| crystal | method | electron barrier [eV] |
|---|---|---|
| Pb(001) on CaF2(111) (fluorite structure) | ML-r2SCAN+rVV10 with HSE06 band edges | 3.69 |
| Bi (0001) on a calcite-structured CaCO3 (10−14) substrate | ML-r2SCAN+rVV10 with HSE06 band edges | 3.75 |